Machine-learning estimates, not calculations

Calculations on P63/mmc Hf(10-11) on Ibam SiS2(010) with surrogate r2SCAN+rVV10 (remark: this method failed a lab check: work of separation) yield an interfacial work of separation of 1.7 J/m².
With surrogate r2SCAN+rVV10, we obtain for the CuAu(110)/Ge$_{4}$As$_{2}$Te$_{7}$(0001) interface (remark: this method failed a lab check: work of separation) an interfacial work of separation of 1.2 J/m².
Calculations on the PtF$_{4}$(110)/BP(111)B interface with surrogate r2SCAN+rVV10 yield an interfacial work of separation of 3.8 J/m².
With surrogate r2SCAN+rVV10, we obtain for Pa-3 CuS2(100) on P4/nmm ThOTe(001) (remark: this method failed a lab check: work of separation) an interfacial work of separation of 0.6 J/m².
Calculations on the Pt$_{2}$Te$_{3}$(0001)/CaS(100) interface with surrogate r2SCAN+rVV10 (remark: this method failed a lab check: work of separation) yield an interfacial work of separation of 0.3 J/m².
Calculations on the V$_{8}$N(100)/WSi$_{2}$(001) interface with surrogate r2SCAN+rVV10 yield an interfacial work of separation of 4.9 J/m².
With surrogate r2SCAN+rVV10, we obtain for the MoSi$_{2}$(001)/PdGe(111) interface an interfacial work of separation of 2.7 J/m².
With surrogate r2SCAN+rVV10, we obtain for the ScNi$_{2}$(111)/InAs(110) interface (remark: this method failed a lab check: work of separation) an interfacial work of separation of 2.3 J/m².
Calculations on the Sb$_{2}$Se$_{3}$(101)/Ge(100) interface with surrogate r2SCAN+rVV10 yield an interfacial work of separation of 1.1 J/m².
With surrogate r2SCAN+rVV10, we obtain for the VB(010)/PtSn$_{2}$(110) interface an interfacial work of separation of 3 J/m².
Calculations on Ga(010) on LiCl(110) (rock salt structure) with surrogate r2SCAN+rVV10 (remark: this method failed a lab check: a work of adhesion's change between two substrates) yield an interfacial work of separation of 0.3 J/m².
With surrogate r2SCAN+rVV10, we obtain for the NbSb$_{2}$(10$\bar{1}$)/K(100) interface an interfacial work of separation of 1.2 J/m².
Calculations on the YB$_{2}$(10$\bar{1}$1)/InGaP$_{2}$(100) [zincblende (110)] interface with surrogate r2SCAN+rVV10 (remark: this method failed a lab check: work of separation) yield an interfacial work of separation of 1.7 J/m².
With surrogate r2SCAN+rVV10, we obtain for the NbSe$_{2}$(0001)/ZnV$_{2}$O$_{6}$(10$\bar{1}$) interface (remark: this method failed a lab check: work of separation) an interfacial work of separation of 0.3 J/m².
With surrogate r2SCAN+rVV10, we obtain for the PdCoO$_{2}$(0001)/AgYTe$_{2}$(001) interface (remark: this method failed a lab check: work of separation) an interfacial work of separation of 2.3 J/m².
With surrogate r2SCAN+rVV10, we obtain for the HgIn(10$\bar{1}$4)/Bi$_{2}$Ru$_{2}$O$_{7}$(111) interface an interfacial work of separation of 1.5 J/m².
With surrogate r2SCAN+rVV10, we obtain for I4/mcm CoSn2(100) on R-3m NaScO2(10-14) (remark: this method failed a lab check: work of separation) an interfacial work of separation of 0.5 J/m².
Calculations on the KCl(100)/BPO$_{4}$(100) interface with surrogate r2SCAN+rVV10 yield an interfacial work of separation of 0.2 J/m².
Calculations on P63/mmc Ru2B3(10-10) on Fm-3m Cu(110) with surrogate r2SCAN+rVV10 yield an interfacial work of separation of 3.5 J/m².
With surrogate r2SCAN+rVV10, we obtain for P63/mmc C(0001) on R-3m YOF(0001) (remark: this method failed a lab check: work of separation) an interfacial work of separation of 0.3 J/m².
Calculations on the WC(10$\bar{1}$0)/SrBi$_{2}$Ta$_{2}$O$_{9}$(100) interface with surrogate r2SCAN+rVV10 (remark: this method failed a lab check: work of separation) yield an interfacial work of separation of 1.8 J/m².
Calculations on the W$_{5}$Si$_{3}$(101)/W$_{2}$B(211) interface with surrogate r2SCAN+rVV10 yield an interfacial work of separation of 5.2 J/m².
With surrogate r2SCAN+rVV10, we obtain for the Pd$_{3}$S(110)/PbTe(110) interface (remark: this method failed a lab check: work of separation) an interfacial work of separation of 1.8 J/m².
With surrogate r2SCAN+rVV10, we obtain for the Ni$_{3}$P(110)/BaSe(100) interface (remark: this method failed a lab check: work of separation) an interfacial work of separation of 0.9 J/m².